We used a machine-learned model to estimate what the named method would give for every value below; these are not calculations or measurements. Some random noise has been added.

The short answer is that the ML-r2SCAN relaxed work of separation (cost per unit area of detaching the film, with the impurity on the more favourable face) for a layer of Sb(0001) on a substrate of Ta-terminated Ta2N(10-11) with 8.5 atoms/nm² of B sandwiched between them (remark: not checked against measurements) is 1.2 J/m2.
The ML-r2SCAN functional places the relaxed film-substrate work of separation for quartz-structured SiO2(0001) coated with Co(0001), with 8.1 atoms of Cl per square nanometre at the boundary (remark: not checked against measurements) at 0.0 J/m2.
Density functional theory with ML-r2SCAN puts the work of separation after relaxation for an interface holding C at a dose of 1.2e15 cm^-2 between Ni(111) and ZrSiO4(101) (remark: not checked against measurements) at about 0.7 J/m2.
Within the ML-r²SCAN+rVV10 approximation, the relaxed interfacial work of separation for an interface holding 12.3 Al atoms per square nanometre between Nb(110) and V2C(111) (remark: this method has passed no lab check, and failed one on pairs that react) takes the value 3.8 J/m2.
System: the Sn(100)/B-terminated ZrB2(0001) interface with 6.2e14 Si atoms per square centimetre (remark: this method has passed no lab check, and failed one on pairs that react); functional: ML-r²SCAN+rVV10; relaxed work of separation: 1.2 J/m2.
